ML-HSE06 predicts that monoclinic Rb15La4Y6B5Te30 [#15] has a predicted band gap of 1.92 eV.
ML-DD-RSH-CAM with spin-orbit coupling gives tetragonal HSbO3 [#80] a predicted band gap of 5.87 eV.
ML-HSE06 predicts that orthorhombic HfSi4Sn2Mo [#62] has a predicted band gap of 0.00 eV.
ML-HSE06 gives tetragonal La6Ni6P16S [#123] a predicted band gap of 0.00 eV.
ML-HSE06 gives rhombohedral La8HfV2H18 [#160] a predicted band gap of 0.08 eV.
ML-HSE06 gives Ni2TeSe [Cmme] a predicted band gap of 0.00 eV.
ML-HSE06 predicts that orthorhombic Lu2Se2S [#71] has a predicted band gap of 1.97 eV.
ML-HSE06 gives triclinic Nb2Cu3H2C2O13 [#1] a predicted band gap of 3.42 eV.
ML-HSE06 gives orthorhombic Y3NTe3 [#44] a predicted band gap of 1.35 eV.
ML-HSE06 gives trigonal Na7Ti7Nb5O30 [#143] a predicted band gap of 4.03 eV.
ML-HSE06 predicts that monoclinic Ac2ScAlO6 [#12] has a predicted band gap of 5.84 eV.
ML-HSE06 gives SiGe15Te2S2 [P-3m1] a predicted band gap of 0.52 eV.
ML-DD-r²SCANH with spin-orbit coupling predicts that monoclinic GdIn3O6 [#13] has a predicted band gap of 3.90 eV.
ML-HSE06 predicts that CoRuF6 [P1] has a predicted band gap of 2.43 eV.
ML-HSE06 gives C11H13ClN2O5S [P-1] a predicted band gap of 3.91 eV.
ML-HSE06 gives monoclinic Pd3SSe2 [#9] a predicted band gap of 0.00 eV.